Estimates, from a fitted model

For each compound: ML-estimated hardness [gigapascals]; ML-estimated melting temperature T_m [K]
CrFeCo0.96Rh0.04Ge is 6.8, 1500
MnH2 (Pa-3) is 4.19, 1000
LiB2 is 13.0, 1700
Tl2Ge(AsS3)2 is 0.53, 710
Si0.44Ge0.56 is 9.0, 1300
PdCu5 is 2.97, 1200
Ba6Hg23 is 0.98, 810
Rh0.69Nb0.31C is 15.1, 1900